Surrogate-model predictions

Within ML-predicted r²SCAN+rVV10, hexagonal zinc(0001) on orthorhombic TcP3(100) (remark: this method failed a lab check: work of separation) is found to have a work of separation of 1.23 J/m².
Within ML-predicted r²SCAN+rVV10, rhombohedral cadmium chloride (0001) on rhombohedral AgScO2(01-12) is found to have a work of separation of 0.36 J/m².
Within ML-predicted r²SCAN+rVV10, P42/mnm MoO2(100) on I-42d AgAlTe2(110) (remark: this method failed a lab check: work of separation) is found to have a work of separation of 0.42 J/m².
Within ML-predicted r²SCAN+rVV10, hexagonal chromium aluminum carbide (0001) on cubic yttrium monoselenide (100) is found to have a work of separation of 2.12 J/m².
cubic potassium magnesium fluoride (100) on tetragonal Si3Ge(110) [diamond structure (100)] was studied in ML-predicted r²SCAN+rVV10, where its work of separation equals 0.52 J/m².
Within ML-predicted r²SCAN+rVV10, marcasite-type copper diselenide (101) on tetragonal CdZnTe2(100) [zincblende (110)] (remark: this method failed a lab check: work of separation) is found to have a work of separation of 0.35 J/m².
Within ML-predicted r²SCAN+rVV10, Ibam V6Si5(011) on Fd-3m NdPt2(110) is found to have a work of separation of 3.39 J/m².
Within ML-predicted r²SCAN+rVV10, monoclinic niobium diarsenide (001) on marcasite-type nickel diantimonide (010) is found to have a work of separation of 1.85 J/m².
Within ML-predicted r²SCAN+rVV10, cubic zinc sulfide (110) on titanium dioxide (101) (I4_1/amd) is found to have a work of separation of 0.96 J/m².
Td-TaIrTe4(001) on cubic ScPt3(100) was studied in ML-predicted r²SCAN+rVV10, where its work of separation equals 1.6 J/m².
AlB2-type ytterbium disilicide (10-11) on antifluorite magnesium silicide (111) was studied in ML-predicted r²SCAN+rVV10 (remark: this method failed a lab check: work of separation), where its work of separation equals 0.87 J/m².
tetragonal AlInAs2(100) [zincblende (110)] on tetragonal germanium dioxide (110) was studied in ML-predicted r²SCAN+rVV10, where its work of separation equals 0.85 J/m².